Approximate values from a learned model for known or invented materials.

compound; space group; system; theory; remark; result
LaAl(BO3)2; R-3, No. 148; (3-1-21) surface plane; ML-r2SCAN; -; ionization potential 6.61 eV
TcAlGe; I4mm, No. 107; -; ML-r2SCAN; -; εs 42.5
CaNbN2; R-3m, No. 166; -; ML-r2SCAN, quasi-harmonic to first order; -; direction-averaged linear expansion coefficient αL(300 K) computed with the r2SCAN functional 10.3 ppm/K
Zr3Tl/amorphous alumina gate stack; -; -; ML-r2SCAN; "a learned potential made the glass; this method failed a lab check"; effective work function of the metal on the dielectric 3.77 eV
AuGeTe; Pbcn, No. 60; (100) surface plane; ML-r2SCAN+D4; -; surface energy per unit area 0.19 J m⁻²
Bi2MoO6 (100) covered by strontium sulfide (100); -; -; ML-r2SCAN+rVV10; this method failed a lab check; separation work 0.81 J m⁻²
MnFeTeO4; P4_122, No. 91; -; ML-HSE06; -; estimated energy gap 2.24 eV
Mg3Y2O6; I4/mmm; -; ML-r2SCAN; -; average linear thermal expansion coefficient at room temperature 12.0 ppm/K
Nb3Pt on AlGaN2(000-1); -; -; ML-r2SCAN; -; specific interface energy γi 0.78 J m⁻²
Sr2VO4; I41/amd; Sr migration by the vacancy mechanism, charge: 2, path: the easiest; ML-r2SCAN+U on a learned potential's paths; -; migration energy 1.18 eV
ZnSe1−xTex (x = 0.3125)/germanium heterojunction, pseudomorphic on Si(001); -; -; ML-HSE06 + spin-orbit coupling; this method failed a lab check; valence band offset of ZnSe0.6875Te0.3125 with respect to Ge -0.94 eV
monolayer GeS on Pd(110); -; -; ML-r2SCAN+rVV10; -; Wad (unrelaxed) 3.46 J m⁻²
barium titanium borate (BaTi(BO3)2); R-3, No. 148; Ga-on-O substitution (Ga_O); ML-HSE06; further charges may be stable; (-/0) charge transition level above the VBM 3.60 eV
Bi3AsSe3; P21/m; In on Se's site; ML-r2SCAN+rVV10 with HSE06 band edges; further charges may be stable; (-/0) charge transition level above the VBM 0.36 eV
Ca4Ni3CoGe8O24; P2, No. 3; -; ML-r2SCAN+U; -; formation energy -2.16 eV per atom
amorphous Ge16S62Te22; -; -; ML-r2SCAN with HSE06's shift; "a learned potential made the glass; this method failed a lab check"; estimated Tauc gap energy ET 1.36 eV